Estimated by a model fitted to DFT

| Formula | Space group | Case | Method | Result |
|---|---|---|---|---|
| GaN (gallium nitride) | - | defect pair of barium at the gallium position and lithium at the gallium position | ML-predicted HSE06 | E<sub>b</sub> ((Ba<sub>Ga</sub>–Li<sub>Ga</sub>)<sup>•</sup> formed from Ba<sub>Ga</sub><sup>•</sup> + Li<sub>Ga</sub><sup>×</sup>, > 0 is attractive) 2.17 eV |
| monoclinic hafnium oxide | - | defect pair of iron at the hafnium position and tin at the hafnium position | ML-predicted HSE06 | E<sub>b</sub> ((Fe<sub>Hf</sub>–Sn<sub>Hf</sub>)<sup>×</sup> formed from Fe<sub>Hf</sub><sup>×</sup> + Sn<sub>Hf</sub><sup>×</sup>, > 0 is attractive) 0.04 eV |
| h-boron nitride | P6<sub>3</sub>/mmc | defect pair of niobium at the boron position and silicon at the nitrogen position | surrogate HSE06 | E<sub>b</sub> (neutral defects, > 0 is attractive) 2.72 eV |
| MgO (magnesium oxide) | - | defect pair of lithium at the magnesium position and yttrium at the magnesium position | surrogate HSE06 | E<sub>b</sub> (E<sub>F</sub> at midgap, > 0 is attractive) 0.56 eV |
| ceria (CeO<sub>2</sub>) | - | defect pair of arsenic at the oxygen position and gallium at the oxygen position | estimated HSE06 | E<sub>b</sub> ((As<sub>O</sub>–Ga<sub>O</sub>)<sup>••••••</sup> formed from As<sub>O</sub><sup>•••</sup> + Ga<sub>O</sub><sup>•••</sup>, > 0 is attractive) 0.41 eV |
| rutile tin dioxide | - | defect pair of hafnium at the tin position and nickel at the tin position | ML-predicted HSE06 | E<sub>b</sub> (E<sub>F</sub> at the VBM, > 0 is attractive) 0.19 eV |
| monoclinic InGaZnO<sub>4</sub> (IGZO) | P2/m | defect pair of aluminum at the indium position and arsenic at the oxygen position, atomically ordered alloy | surrogate HSE06 | E<sub>b</sub> ((Al<sub>In</sub>–As<sub>O</sub>)<sup>•••••</sup> formed from Al<sub>In</sub><sup>×</sup> + As<sub>O</sub><sup>•••••</sup>, > 0 is attractive) 1.01 eV |
| 4H-silicon carbide | - | defect pair of phosphorus at the carbon position and rhenium at the silicon position | ML-estimated HSE06 | E<sub>b</sub> (E<sub>F</sub> at the CBM, > 0 is attractive) 1.53 eV |
| tetragonal HfSiO<sub>4</sub> (hafnium silicate) | I4<sub>1</sub>/amd | defect pair of magnesium at the silicon position and the fluorine interstitial | surrogate HSE06 | E<sub>b</sub> (E<sub>F</sub> at the VBM, > 0 is attractive) 1 eV |
| zinc-blende Si<sub>0.5</sub>Ge<sub>0.5</sub> | F-43m | defect pair of arsenic at the silicon position and the germanium self-interstitial, atomically ordered alloy | ML-estimated HSE06 | E<sub>b</sub> ((As<sub>Si</sub>–Ge<sub>i</sub>)<sup>•••</sup> formed from As<sub>Si</sub><sup>•</sup> + Ge<sub>i</sub><sup>••</sup>, > 0 is attractive) -0.66 eV |
| Si2N2O | Cmc21 | C on N's site next to interstitial K | ML-estimated HSE06 | E<sub>b</sub> ((C<sub>N</sub>–K<sub>i</sub>)<sup>×</sup> formed from C<sub>N</sub>′ + K<sub>i</sub><sup>•</sup>, > 0 is attractive) 1.19 eV |
| zinc-blende ZnS | F-43m | Cl on S's site next to Mn on Zn's site | surrogate HSE06 | E<sub>b</sub> ((Cl<sub>S</sub>–Mn<sub>Zn</sub>)<sup>••</sup> formed from Cl<sub>S</sub><sup>•</sup> + Mn<sub>Zn</sub><sup>•</sup>, > 0 is attractive) -0.36 eV |
| beta-silicon nitride | - | defect pair of tantalum at the silicon position and the carbon interstitial | ML-HSE06 | E<sub>b</sub> ((Ta<sub>Si</sub>–C<sub>i</sub>)<sup>•••</sup> formed from Ta<sub>Si</sub><sup>•</sup> + C<sub>i</sub><sup>••</sup>, > 0 is attractive) -0.99 eV |
| β-gallium oxide | C2/m | defect pair of arsenic at the gallium position and chlorine at the oxygen position | ML-predicted HSE06 | E<sub>b</sub> ((As<sub>Ga</sub>–Cl<sub>O</sub>)<sup>•••</sup> formed from As<sub>Ga</sub><sup>••</sup> + Cl<sub>O</sub><sup>•</sup>, > 0 is attractive) -1.03 eV |
| cubic boron arsenide | F-43m | defect pair of phosphorus at the boron position and the oxygen interstitial | ML-HSE06 | E<sub>b</sub> (E<sub>F</sub> at midgap, > 0 is attractive) 0.12 eV |
| α-quartz silica | - | defect pair of calcium at the silicon position and the hydrogen interstitial | ML-HSE06 | E<sub>b</sub> ((Ca<sub>Si</sub>–H<sub>i</sub>)′ formed from Ca<sub>Si</sub>′′ + H<sub>i</sub><sup>•</sup>, > 0 is attractive) 3.71 eV |
| zircon (ZrSiO<sub>4</sub>) | - | defect pair of lanthanum at the silicon position and the beryllium interstitial | ML-estimated HSE06 | E<sub>b</sub> ((La<sub>Si</sub>–Be<sub>i</sub>)<sup>•</sup> formed from La<sub>Si</sub>′ + Be<sub>i</sub><sup>••</sup>, > 0 is attractive) 1.29 eV |
| monoclinic ordered Hf<sub>0.5</sub>Zr<sub>0.5</sub>O<sub>2</sub> | Pc | defect pair of lanthanum at the zirconium position and the oxygen self-interstitial, atomically ordered alloy | ML-estimated HSE06 | E<sub>b</sub> ((La<sub>Zr</sub>–O<sub>i</sub>)<sup>•</sup> formed from La<sub>Zr</sub>′ + O<sub>i</sub><sup>••</sup>, > 0 is attractive) 0.95 eV |
| hexagonal La2O3 | P-3m1 | vacancy of O next to interstitial Ni | ML-estimated HSE06 | E<sub>b</sub> ((V<sub>O</sub>–Ni<sub>i</sub>)<sup>••</sup> formed from V<sub>O</sub><sup>••</sup> + Ni<sub>i</sub><sup>×</sup>, > 0 is attractive) 0.64 eV |
| GaSb (gallium antimonide) | - | defect pair of nitrogen at the antimony position and an antimony-on-gallium antisite defect | ML-predicted HSE06 | E<sub>b</sub> ((N<sub>Sb</sub>–Sb<sub>Ga</sub>)<sup>•</sup> formed from N<sub>Sb</sub><sup>×</sup> + Sb<sub>Ga</sub><sup>•</sup>, > 0 is attractive) 0.5 eV |
| m-zirconia | - | defect pair of magnesium at the zirconium position and the manganese interstitial | ML-HSE06 | E<sub>b</sub> ((Mg<sub>Zr</sub>–Mn<sub>i</sub>)′′′ formed from Mg<sub>Zr</sub>′′ + Mn<sub>i</sub>′, > 0 is attractive) 0.01 eV |
| theta-alumina | - | defect pair of magnesium at the aluminum position and sodium at the aluminum position | ML-HSE06 | E<sub>b</sub> ((Mg<sub>Al</sub>–Na<sub>Al</sub>)<sup>×</sup> formed from Mg<sub>Al</sub><sup>×</sup> + Na<sub>Al</sub><sup>×</sup>, > 0 is attractive) 0.84 eV |
| cubic indium oxide | - | defect pair of the carbon interstitial and the indium self-interstitial | ML-HSE06 | E<sub>b</sub> ((C<sub>i</sub>–In<sub>i</sub>)<sup>×</sup> formed from C<sub>i</sub><sup>×</sup> + In<sub>i</sub><sup>•</sup> + e⁻, > 0 is attractive) 1.45 eV |
| anatase (titanium dioxide) | - | defect pair of silver at the titanium position and a titanium-site vacancy | ML-estimated HSE06 | E<sub>b</sub> ((Ag<sub>Ti</sub>–V<sub>Ti</sub>)′ formed from Ag<sub>Ti</sub>′ + V<sub>Ti</sub><sup>×</sup>, > 0 is attractive) 0.97 eV |